Machine-learning estimates, not calculations

hexagonal TaSi2(0001)/cubic SrCl2(111) interface / ML-predicted r2SCAN+rVV10 (remark: this method failed a lab check: work of separation) / work of interfacial separation: 1.1 J/m²
cubic InP(110)/chalcopyrite MgGeAs2(001) interface / ML-predicted r2SCAN+rVV10 / work of interfacial separation: 1.3 J/m²
hexagonal Nb3S4(10-10)/hexagonal Pt2Si3(0001) interface / ML-predicted r2SCAN+rVV10 / work of interfacial separation: 1.8 J/m²
Tl(0001) on CaTiO3(001) (orthorhombic perovskite structure) / ML-predicted r2SCAN+rVV10 (remark: this method failed a lab check: a work of adhesion's change between two substrates) / work of separation (WoS): 0.5 J/m²
cubic NbO(100)/lorándite TlAsS2(001) interface / ML-predicted r2SCAN+rVV10 (remark: this method failed a lab check: work of separation) / work of interfacial separation: 1.7 J/m²
I41/amd ScPO4(110) on P42/mnm ZnF2(101) / ML-predicted r2SCAN+rVV10 / work of interfacial separation: 1.2 J/m²
hexagonal Mg(0001)/cubic InP(111)B interface / ML-predicted r2SCAN+rVV10 (remark: this method failed a lab check: work of separation) / work of interfacial separation: 1.3 J/m²
tetragonal InBi(001)/orthorhombic Ir2Si(100) interface / ML-predicted r2SCAN+rVV10 / work of interfacial separation: 2.5 J/m²
P63/mmc Ti(0001) on Pm-3n V3Sn(100) / ML-predicted r2SCAN+rVV10 / work of interfacial separation: 4.3 J/m²
tetragonal CoPt(100)/hexagonal Hf5Ge3(10-10) interface / ML-predicted r2SCAN+rVV10 / work of interfacial separation: 4.7 J/m²
hexagonal Be(0001)/hexagonal SrPd5(11-21) interface / ML-predicted r2SCAN+rVV10 / work of interfacial separation: 3.5 J/m²
L10 NbIr(110)/α-Ti3AlC2(0001) interface / ML-predicted r2SCAN+rVV10 / work of interfacial separation: 5 J/m²
orthorhombic SrSn(111)/fluorite-type NiSi2(110) interface / ML-predicted r2SCAN+rVV10 / work of interfacial separation: 1.4 J/m²
Pm-3m TmIn3(111) on I41md TaP(001) / ML-predicted r2SCAN+rVV10 / work of interfacial separation: 3.4 J/m²
Pd(111) coating on GaN(10−10) (wurtzite type) / ML-predicted r2SCAN+rVV10 (remark: this method failed its lab check) / work of separation (WoS): 2.4 J/m²
Ca(001) coating on B-terminated MgB2(10−14) (aluminium diboride type) / ML-predicted r2SCAN+rVV10 (remark: this method has passed no lab check, and failed one on pairs that react) / work of separation (WoS): 1.9 J/m²
cubic Cu3Au(100)/tetragonal CuAu(110) interface / ML-predicted r2SCAN+rVV10 / work of interfacial separation: 3.5 J/m²
hexagonal Mg(10-11)/cubic SrHg(110) interface / ML-predicted r2SCAN+rVV10 / work of interfacial separation: 1.3 J/m²
hexagonal SrAg5(11-21)/monoclinic YTaO4(001) interface / ML-predicted r2SCAN+rVV10 (remark: this method failed a lab check: work of separation) / work of interfacial separation: 0.9 J/m²
cubic LiZn(111)/tetragonal Ti5Te4(110) interface / ML-predicted r2SCAN+rVV10 / work of interfacial separation: 0.9 J/m²
P-3m1 Sb2Te(0001) on Pnnm Zr2Se(100) / ML-predicted r2SCAN+rVV10 / work of interfacial separation: 1.4 J/m²
tetragonal ZrH2(101)/cubic HoTe(100) interface / ML-predicted r2SCAN+rVV10 / work of interfacial separation: 1.2 J/m²
Ru(0001) on TiAl-ended Ti3AlC(111) (antiperovskite structure) / ML-predicted r2SCAN+rVV10 (remark: this method has passed no lab check, and failed one on pairs that react) / work of separation (WoS): 5.4 J/m²
CuAu(101) coating on Nb-terminated Nb2AlC(0001) (211 MAX type) / ML-predicted r2SCAN+rVV10 (remark: this method has passed no lab check, and failed one on pairs that react) / work of separation (WoS): 4 J/m²
cubic SrZrO3(100)/tetragonal Ba2ZrO4(001) interface / ML-predicted r2SCAN+rVV10 / work of interfacial separation: 2.6 J/m²
Cmcm ScSi(001) on Fm-3m La(100) / ML-predicted r2SCAN+rVV10 / work of interfacial separation: 2.1 J/m²
cubic MgPd(111)/cubic TiIr3(100) interface / ML-predicted r2SCAN+rVV10 / work of interfacial separation: 3.8 J/m²
cubic CdTe(110)/cubic Cu3TaSe4(110) interface / ML-predicted r2SCAN+rVV10 / work of interfacial separation: 0.5 J/m²
Ni(111) coating on PbWO4(001) (scheelite type) / ML-predicted r2SCAN+rVV10 (remark: this method failed a lab check: a work of adhesion's change between two substrates) / work of separation (WoS): 1 J/m²
Pm-3m TmIn3(110) on Fd-3m La2Zr2O7(110) / ML-predicted r2SCAN+rVV10 (remark: this method failed a lab check: work of separation) / work of interfacial separation: 1 J/m²
WC-type ZrTe(10-10)/bcc Cr(110) interface / ML-predicted r2SCAN+rVV10 / work of interfacial separation: 1.6 J/m²
rhombohedral Al2O3(0001)/trigonal CaMg2Sb2(0001) interface / ML-predicted r2SCAN+rVV10 / work of interfacial separation: 2.4 J/m²